Rough figures, taken from calculations and perturbed at random

approximate HSE06 gives Mg on Sc's site next to interstitial H in cubic Sc2O3 in Ia-3 a neutral complex dissociation energy of 5.21 eV.
approximate HSE06 predicts that a vacancy on the N sublattice immediately neighbouring the Ge-on-Si substitution in β-Si3N4 has a fixed-charge binding energy (q = 0) of 0.93 eV.
approximate HSE06 gives the Cl_S-N_S pair in 2H-WS2 a binding energy evaluated at the conduction band's bottom of 0.4 eV.
approximate HSE06 gives the C_As-S_As pair in zinc-blende GaAs a neutral complex dissociation energy of 1.56 eV.
approximate HSE06 predicts that the Sc_Hf-Ti_Hf pair in polar orthorhombic HfO2 in Pca21 has a binding energy (positive if they attract) (Sc_Hf(-1) + Ti_Hf(0) → Sc_Hf–Ti_Hf(-1)) of 0.13 eV.
approximate HSE06 gives the 1NN complex of a single Zn atom replacing Si with an extra Ni atom between lattice sites in silicon a binding energy of the complex formed via Zn_Si(0) + Ni_i(0) → Zn_Si–Ni_i(0) of 0.71 eV.
approximate HSE06 gives Al on the Ga sublattice adjacent to the C_O substitutional defect in β-Ga2O3 a stabilization energy of the pair in Al_Ga(0) + C_O(0) → Al_Ga–C_O(0) of -0.91 eV.
approximate HSE06 predicts that the O_i-O_i pair in zinc-blende SiGe in F-43m (an ordered alloy) has a binding energy with pair and constituents neutral of 0.57 eV.
approximate HSE06 gives an empty Al lattice site next to the F_O substitutional defect in rhombohedral LaAlO3 a binding energy (positive if they attract) (F_O(+1) + v_Al(-3) → F_O–v_Al(-2)) of 1.35 eV.
approximate HSE06 gives the 1NN complex of interstitial H with the V_O defect in bromellite (BeO) (remark: the atom fills the vacancy) an energy released by the reaction v_O(0) + H_i(+1) → v_O–H_i(+1) of 3.53 eV.
approximate HSE06 predicts that Sn on In's site next to interstitial O in InGaZnO4 in P2/m (an ordered alloy) has a binding energy (positive if they attract) (Sn_In(+1) + O_i(0) → Sn_In–O_i(+1)) of 0.24 eV.
approximate HSE06 predicts that one Ga atom in place of a host Si atom in the first coordination shell of N substituting for O in alpha-quartz SiO2 in P3221 has a charge-conserving binding energy for Ga_Si(0) + N_O(0) → Ga_Si–N_O(0) of 1.91 eV.
approximate HSE06 gives Sc at a Hf site beside a N atom occupying an O site in HfZrO4 in Pc (an ordered alloy) a binding energy (attraction positive) for N_O(+1) + Sc_Hf(-1) → N_O–Sc_Hf(0) of 0.45 eV.
approximate HSE06 gives boron substituting for nitrogen paired with a silicon atom occupying a boron site in bulk hexagonal BN a complex binding energy, B_N(0) + Si_B(+1) → B_N–Si_B(+1) of 0.36 eV.
approximate HSE06 predicts that the V_N-H_i complex in orthorhombic Si2N2O (remark: v_N–H_i can rearrange into a lower defect; v_N(+3) can rearrange into a lower defect; v_N can rearrange into a lower defect) has a binding energy at E_F = the valence band's top of -0.85 eV.
approximate HSE06 predicts that the nearest-neighbour configuration of the Ga monovacancy and a single P vacancy in 3C-GaP (remark: v_Ga can rearrange into a lower defect; v_P can rearrange into a lower defect) has an energy released by the reaction v_Ga(-1) + v_P(+1) → v_Ga–v_P(0) of 2.41 eV.